Approximate values: calculated results with some random noise added.

Applied to Al$_2$O$_3$ with a Nb$_3$La overlayer (remark: a learned potential made the glass), approximate r2SCAN gives the work of adhesion W$_{ad}$ for rigid separation as about 2.3 J/m^2.
Within approximate r2SCAN, the work of adhesion W$_{ad}$ for rigid separation for Al$_2$O$_3$ with a crystalline Mo$_3$ZrN$_4$ overlayer, with 4.5 interfacial O atoms per nm² (remark: a learned potential made the glass) comes to 3.3 J/m^2.
For monolayer MoS2 on Ti(10-10) (remark: the sheet didn't stay whole), the approximate r2SCAN+rVV10 work of adhesion W$_{adh}$ for rigid separation is 5.4 J/m^2.
Approximate r2SCAN+rVV10 work of adhesion W$_{adh}$ for rigid separation for monolayer MoSe2 on Pd(110): about 1.4 J/m^2.
Question: For Pb3Mg on amorphous SiO2 (remark: a learned potential made the glass), what is the work of adhesion W$_{ad}$ for rigid separation in approximate r2SCAN? Answer: 0.78 J/m^2.
